{"compound": "GaCo₆Ge", "space_group": "P4/mmm", "method": "ML-DFT-r2SCAN", "unscreened plasma energy of the conduction electrons [eV]": 5.94}
{"compound": "gold dioxide", "space_group": "Pna2₁", "method": "ML-DFT-r2SCAN", "splitting of the top two valence bands [eV]": 0.002}
{"compound": "Ti3Al9Si3Mo4C7", "space_group": "P-3m1", "method": "ML-DFT-r2SCAN", "plasmonic quality factor −ε_1/ε_2 at 633 nm": 0.00}
{"compound": "zinc telluride", "space_group": "P6₃mc", "system": "Te interstitial, growth conditions giving the lowest defect formation energy", "method": "ML-r²SCAN with HSE06 band edges", "remark": "further charges may be stable", "formation energy at the VBM for charge state 0 [eV]": 2.63}
{"compound": "MnNaCsBr₄", "space_group": "P2₁/m", "method": "ML-r²SCAN+U+rVV10 shifted to the HSE06 gap", "Δn(λ → ∞)": 0.0236}
{"compound": "Cu₆In₅AlSc₆Mg₂", "space_group": "C2/m", "method": "ML-DFT-r2SCAN", "width of the energy range where the principal components of Re ε differ in sign [eV]": 0.000}
{"compound": "fcc platinum(100)/tetragonal dihafnium silicide (211) interface", "method": "ML-r²SCAN+rVV10", "shortest interfacial contact distance [angstrom]": 2.35}
{"compound": "MgAs₂", "space_group": "I4₁22", "system": "C substituting for As", "method": "ML-r²SCAN with HSE06 band edges", "remark": "further charges may be stable", "charge-state transition level (+/0) under the CBM [eV]": 1.10}